# Approximate values from a learned model for known or invented materials (not calculations)

amorphous P48Se19Te33
functional: ML-r2SCAN+rVV10
remark: a learned potential made the glass
gravimetric density: 4.3 g/cm³

cubic double perovskite Sr<sub>2</sub>ZnWO<sub>6</sub>
functional: ML-GW (G0W0 from r2SCAN)
estimated VBM–CBM gap: 4.8 eV

C6H4Cl2O2S (P21/c), (010) surface
functional: ML-r2SCAN+rVV10
surface energy σ: 0.1 J m⁻²

(11-20)-oriented Na<sub>4</sub>ReO<sub>4</sub> surface (P-3m1)
functional: ML-r²SCAN
ΔE<sub>ads</sub>(OOH) at the r²SCAN level: 2.2 eV

LaUO<sub>2</sub>Cl<sub>2</sub> (P4mm)
functional: ML-r2SCAN+U
estimated VBM–CBM gap: 1.2 eV

β-Al1.5In0.25Ga0.25O3/β-Al0.25In0.25Ga1.5O3 on β-Al0.75In0.25GaO3(010)
functional: an ML model of a dielectric-dependent hybrid+SOC
remark: this method failed a lab check
conduction band offset (β-Al<sub>0.25</sub>In<sub>0.25</sub>Ga<sub>1.5</sub>O<sub>3</sub> relative to β-Al<sub>1.5</sub>In<sub>0.25</sub>Ga<sub>0.25</sub>O<sub>3</sub>): -1.0 eV

V<sub>5</sub>Al<sub>4</sub>Mn (P4/mmm), Vac<sub>V</sub><sup>×</sup>, vanadium chemical potential at its upper limit
functional: ML-r²SCAN
formation energy E<sub>f</sub>: 1.5 eV

CsRbAuSb (P2<sub>1</sub>/m), Ag<sub>i</sub>
functional: an ML model of the study of a defect (r2SCAN, against HSE06's band edges)
remark: further charges may be stable
defect formation energy at mid-gap under the most favorable growth conditions: 1.2 eV

YAl4O (P6/mmm), Al migration by the vacancy mechanism, path: the easiest
functional: ML-r2SCAN on a learned potential's paths
activation energy for migration: 0.5 eV

GeSiTe<sub>3</sub> (R3)
functional: ML-r²SCAN
ion-clamped dielectric constant (r²SCAN): 10

SF2 (P42/mnm), neutral F vacancy, F-rich
functional: ML-r²SCAN
formation energy E<sub>f</sub>: 2.6 eV

(211)-oriented Pd<sub>3</sub>AuF surface (Pm-3m)
functional: ML-r²SCAN
surface energy σ: 1.1 J m⁻²

YCo<sub>3</sub>O<sub>6</sub> (P2<sub>1</sub>/c)
functional: ML-r²SCAN
shear elastic modulus: 112 GPa

Rh, dilute Ag solute
functional: ML-r²SCAN
enthalpy of solution from the pure element: 1.1 eV

CsCuSe4 (P212121)
functional: ML-r2SCAN+rVV10
bulk modulus B<sub>0</sub>: 20 GPa

interface of SrZr<sub>0.25</sub>Ge<sub>0.75</sub>O<sub>3</sub> with Sr<sub>0.5</sub>Pb<sub>0.5</sub>TiO<sub>3</sub> on a (001) CaZrO<sub>3</sub> substrate
functional: an ML model of a dielectric-dependent hybrid+SOC
remark: this method failed a lab check
valence band offset (SrZr<sub>0.25</sub>Ge<sub>0.75</sub>O<sub>3</sub> relative to Sr<sub>0.5</sub>Pb<sub>0.5</sub>TiO<sub>3</sub>): -1.0 eV

Hf<sub>7</sub>B<sub>6</sub>C<sub>3</sub> (Cmmm)
functional: ML-r²SCAN
plasma energy ħω_p: 3.4 eV

ordered SrZr<sub>0.75</sub>Ti<sub>0.25</sub>O<sub>3</sub> (P-1), Al<sub>Zr</sub>
functional: ML-r2SCAN with HSE06 band edges
remark: further charges may be stable
(-/0) level relative to the valence band maximum: 1.0 eV

amorphous Sb33Ti18Te49
functional: ML-r2SCAN+rVV10
remark: a learned potential made the glass
gravimetric density: 5.6 g/cm³

amorphous Si32Ge23As22Te23
functional: ML-r²SCAN
remark: a learned potential made the glass
DC dielectric constant: 17

a-Sc<sub>0.9</sub>Ta<sub>0.1</sub>O<sub>1.37</sub>N<sub>0.15</sub> on GaN
functional: ML-r2SCAN with hybrid band edges
remark: a learned potential made the glass; this method failed a lab check
conduction band offset (CBO, Sc<sub>0.9</sub>Ta<sub>0.1</sub>O<sub>1.37</sub>N<sub>0.15</sub> minus GaN): 1.5 eV

amorphous N35Hf25Ta21Al19 oxide
functional: ML-r2SCAN+rVV10
remark: a learned potential made the glass
ΔE<sub>f</sub>: -2.8 eV per atom

Mg2VO4 (P21/m)
functional: ML-r²SCAN
estimated VBM–CBM gap: 0.6 eV

Zr2NbC3 (Pnma), (101) surface
functional: ML-RPBE
H adsorption energy (RPBE): -0.3 eV

cubic BaO(100) covered by cubic LaPt<sub>2</sub>(111), fit 2
functional: ML-r2SCAN+rVV10 with HSE06 band edges
remark: this method failed a lab check
Schottky barrier Φ<sub>n</sub>: 0.2 eV

Re3Y on amorphous Al2O3
functional: ML-r²SCAN
remark: a learned potential made the glass; this method failed a lab check
effective work function of the metal on the dielectric: 3.5 eV

V<sub>3</sub>Sn/SiGe(110) Schottky contact
functional: ML-r²SCAN
interface energy per unit area: 0.5 J m⁻²

interface of β-(Al<sub>0.75</sub>In<sub>0.25</sub>)<sub>2</sub>O<sub>3</sub> with β-Al<sub>0.25</sub>In<sub>0.25</sub>Ga<sub>1.5</sub>O<sub>3</sub> on a (001) β-Al<sub>1.5</sub>Sc<sub>0.5</sub>O<sub>3</sub> substrate
functional: an ML model of a dielectric-dependent hybrid+SOC
remark: this method failed a lab check
valence band offset (β-Al<sub>1.5</sub>In<sub>0.5</sub>O<sub>3</sub> relative to β-Al<sub>0.25</sub>In<sub>0.25</sub>Ga<sub>1.5</sub>O<sub>3</sub>): -0.2 eV

V3Ni4P4 (Pm), (100) surface
functional: an ML model of the study of adsorption in HSE06 (starting from r2SCAN's structures)
CO adsorption energy (HSE06): -1.7 eV

ZrRu<sub>2</sub>/Ga<sub>2</sub>AsP(001) Schottky contact
functional: ML-r2SCAN with HSE06 band edges
remark: this method failed a lab check
Schottky barrier Φ<sub>n</sub>: 0.9 eV

LaY3Se6 (P21/m), La and Y on each other's sites, charge: 0
functional: ML-r²SCAN
energy cost of swapping two nearby atoms: 0.4 eV

Pm-3m SrTiO3(100) on P63/mmc Zr2N2S(0001)
functional: ML-r2SCAN+rVV10
remark: this method failed a lab check
interface separation energy: 1.5 J m⁻²